Surrogate-model predictions

Q: What does surrogate r²SCAN+rVV10 give for PdSi (101) (Pnma)/CuInSe₂ (101) (I4̄2d) (remark: this method failed a lab check: work of separation)?
A: The interfacial work of separation is 1.04 J/m^2.

Task: estimate the surrogate r²SCAN+rVV10 result for Cu₂SnTe₃ (010) (Imm2)/Co (101̄1) (P6₃/mmc).
Answer: interfacial work of separation 1.76 J/m^2

Task: estimate the surrogate r²SCAN+rVV10 result for TaTe₄ (100) (P4/mcc)/AgAlTe₂ (101) (I4̄2d) (remark: this method failed a lab check: work of separation).
Answer: interfacial work of separation 0.28 J/m^2

Q: What does surrogate r²SCAN+rVV10 give for Co (111) (Fm3̄m)/HoRh (111) (Pm3̄m)?
A: The interfacial work of separation is 3.49 J/m^2.

Task: estimate the surrogate r²SCAN+rVV10 result for Cmcm NbB(111) on I4/mmm In(101).
Answer: interfacial work of separation 2.4 J/m^2

Task: estimate the surrogate r²SCAN+rVV10 result for CrB (010) (Cmcm)/ZrPtGe (001) (Pnma).
Answer: interfacial work of separation 4.35 J/m^2

Q: What does surrogate r²SCAN+rVV10 give for P6/mmm FeSn(20-21) on F-43m GaP(110) (remark: this method failed a lab check: work of separation)?
A: The interfacial work of separation is 1.21 J/m^2.

Q: What does surrogate r²SCAN+rVV10 give for YCu₅ (112̄1) (P6/mmm)/Hf (0001) (P6₃/mmc)?
A: The interfacial work of separation is 3.57 J/m^2.

Task: estimate the surrogate r²SCAN+rVV10 result for YbIn (110) (Pm3̄m)/KLuS₂ (101̄1) (R3̄m) (remark: this method failed a lab check: work of separation).
Answer: interfacial work of separation 0.63 J/m^2

Q: What does surrogate r²SCAN+rVV10 give for CrB₄ (001) (Pnnm)/Pd (100) (Fm3̄m)?
A: The interfacial work of separation is 4.52 J/m^2.

Task: estimate the surrogate r²SCAN+rVV10 result for Sc (0001) on an Al-terminated Ti₂AlN (0001) (211 MAX type) substrate (remark: this method has passed no lab check, and failed one on pairs that react).
Answer: interfacial work of separation 3.01 J/m^2

Q: What does surrogate r²SCAN+rVV10 give for V (110) (Im3̄m)/Ga₂O₃ (100) (C2/m) (remark: this method failed a lab check: work of separation)?
A: The interfacial work of separation is 2.71 J/m^2.

Q: What does surrogate r²SCAN+rVV10 give for Hf (0001) on a HfC (001) (rock salt type) substrate (remark: this method has passed no lab check, and failed one on pairs that react)?
A: The interfacial work of separation is 3.13 J/m^2.

Task: estimate the surrogate r²SCAN+rVV10 result for Ta₂C (011̄1) (P3̄m1)/NdCd (110) (Pm3̄m).
Answer: interfacial work of separation 2.55 J/m^2

Q: What does surrogate r²SCAN+rVV10 give for ScPt₃ (111) (Pm3̄m)/Os (0001) (P6₃/mmc)?
A: The interfacial work of separation is 5.09 J/m^2.

Task: estimate the surrogate r²SCAN+rVV10 result for Zr₅Te₄ (100) (I4/m)/LaN (100) (Fm3̄m) (remark: this method failed a lab check: work of separation).
Answer: interfacial work of separation 0.46 J/m^2

Task: estimate the surrogate r²SCAN+rVV10 result for PdHg (101) (P4/mmm)/B₁₃C₂ (011̄5) (R3̄m).
Answer: interfacial work of separation 2.17 J/m^2

Task: estimate the surrogate r²SCAN+rVV10 result for Dy (101̄1) (P6₃/mmc)/TaSi₂ (0001) (P6₄22).
Answer: interfacial work of separation 3.35 J/m^2

Q: What does surrogate r²SCAN+rVV10 give for HfMo₂ (111) (Fd3̄m)/SrSi₆N₈ (010) (Imm2) (remark: this method failed a lab check: work of separation)?
A: The interfacial work of separation is 3.43 J/m^2.

Task: estimate the surrogate r²SCAN+rVV10 result for Pt₂Ge (101̄1) (P6̄2m)/YN (100) (Fm3̄m) (remark: this method failed a lab check: work of separation).
Answer: interfacial work of separation 2.04 J/m^2

Task: estimate the surrogate r²SCAN+rVV10 result for Pm-3m MgAu(100) on I4/mmm Ba2ZrO4(001) (remark: this method failed a lab check: work of separation).
Answer: interfacial work of separation 0.97 J/m^2

Task: estimate the surrogate r²SCAN+rVV10 result for CdCN₂ (112̄0) (R3̄m)/CsPbCl₃ (110) (Pm3̄m).
Answer: interfacial work of separation 0.41 J/m^2

Task: estimate the surrogate r²SCAN+rVV10 result for YZn (110) (Pm3̄m)/InP (110) (F4̄3m) (remark: this method failed a lab check: work of separation).
Answer: interfacial work of separation 1.9 J/m^2

Q: What does surrogate r²SCAN+rVV10 give for Fd-3m Pd13Te3(100) on Cmcm TaB(010)?
A: The interfacial work of separation is 5.46 J/m^2.

Q: What does surrogate r²SCAN+rVV10 give for NbP (103) (I4₁md)/ZnSe (110) (F4̄3m) (remark: this method failed a lab check: work of separation)?
A: The interfacial work of separation is 0.66 J/m^2.

Task: estimate the surrogate r²SCAN+rVV10 result for Sc₅Ge₃ (101̄0) (P6₃/mcm)/HfH₂ (112) (I4/mmm).
Answer: interfacial work of separation 2.97 J/m^2

Task: estimate the surrogate r²SCAN+rVV10 result for BaHCl (001) (P4/nmm)/ZnRh₂O₄ (100) (Fd3̄m).
Answer: interfacial work of separation 1.1 J/m^2

Task: estimate the surrogate r²SCAN+rVV10 result for Ti₅Te₄ (110) (I4/m)/AgInSe₂ (103) (I4̄2d) (remark: this method failed a lab check: work of separation).
Answer: interfacial work of separation 0.64 J/m^2

Task: estimate the surrogate r²SCAN+rVV10 result for Cd(0001) on Zr-ended CaZrO3(010) (orthorhombic perovskite structure) (remark: this method failed a lab check: a work of adhesion's change between two substrates).
Answer: interfacial work of separation 0.68 J/m^2

Task: estimate the surrogate r²SCAN+rVV10 result for SrZrO₃ (100) (Pm3̄m)/FeAs₂ (101) (Pnnm).
Answer: interfacial work of separation 1.3 J/m^2

Task: estimate the surrogate r²SCAN+rVV10 result for ScGe₂ (010) (Cmcm)/In (001) (I4/mmm).
Answer: interfacial work of separation 1.58 J/m^2

Q: What does surrogate r²SCAN+rVV10 give for SrRuO₃ (010) (Pnma)/XeF₄ (102̄) (P2₁/c) (remark: this method failed a lab check: work of separation)?
A: The interfacial work of separation is 1.87 J/m^2.